crystal  symmetry  system  functional  activation barrier for hopping [eV]
TbPbS  Pnma  S migration by the vacancy mechanism, path: the easiest  ML-r2SCAN on a learned potential's paths  1.5
BaSr₃Hf₄O₁₂  I4mm  vacancy-mediated oxygen self-diffusion, ion charge: -2, path: the easiest  ML-r2SCAN on a learned potential's paths  0.6
PbPdTeO6  P-31c  Pd migration by the vacancy mechanism, charge: 1, path: the easiest  ML-r2SCAN on a learned potential's paths  2.8
Ba₂MgIr₄Ga₄  Cmcm  Gaᵢ diffusion, path: the easiest  ML-r2SCAN on a learned potential's paths  0.7
BaIn  R-3m  Baᵢ diffusion, path: the easiest  ML-r2SCAN on a learned potential's paths  0.4
BaSr₃Th₄O₁₂  P4/mmm  vacancy-mediated barium self-diffusion, ion charge: 2, path: the easiest  ML-HSE06 on a learned potential's paths  2.1
Li₃C  P6₃mc  vacancy-mediated lithium self-diffusion, ion charge: 1, path: the easiest  ML-HSE06 on a learned potential's paths  0.2
Bi3In5O12  Ia-3d  Bi migration by the interstitial mechanism, charge: 2, path: the easiest  ML-HSE06 on a learned potential's paths  1.0
Cu₄Ga  P4₂/mcm  vacancy-mediated copper self-diffusion, path: the easiest  ML-r2SCAN on a learned potential's paths  0.6
Ba₂Bi₃Sb₃Se₁₆  P2₁  vacancy-mediated antimony self-diffusion, ion charge: 1, path: the easiest  ML-r2SCAN+rVV10 on a learned potential's paths  1.2
HfSn3O8  I-42m  O migration by the vacancy mechanism, charge: -2, path: the easiest  ML-r2SCAN on a learned potential's paths  0.6
Lu₄C₃  I-43d  vacancy-mediated lutetium self-diffusion, ion charge: 3, path: the easiest  ML-r2SCAN on a learned potential's paths  1.0